Estimates for ideal, clean interfaces

B1 MgO(100)/cubic LaP(100) interface / surrogate r2SCAN+rVV10 / work per unit area to separate the interface into two free surfaces 0.57 J/m²